Predictions of a model fitted to DFT for known or invented materials (not first-principles results)

[ML-r2SCAN] AgGa₂O₃(OH) in Pmn2₁: estimated energy gap = 1.68 eV
[ML-r2SCAN+rVV10] Ca2GaCu2Ir in Cm: estimated energy gap = 0.00 eV
[ML-r2SCAN+rVV10] Ca5SnSe6 in C2/m: estimated energy gap = 2.24 eV
[ML-r2SCAN] Y₂Sc₄Ga₉Ni₁₂ in P3̄m1: estimated energy gap = 0.00 eV
[ML-r2SCAN+rVV10] CuInGe₂P₄ in Pc: estimated energy gap = 0.78 eV
[ML-r2SCAN] Mg₃Ga₂O₆ in R3c: estimated energy gap = 3.23 eV
[ML-r2SCAN+rVV10] In4ON3 in P-43m: estimated energy gap = 0.00 eV
[ML-r2SCAN+U+rVV10] KCTiCl₆ in Cc: estimated energy gap = 2.00 eV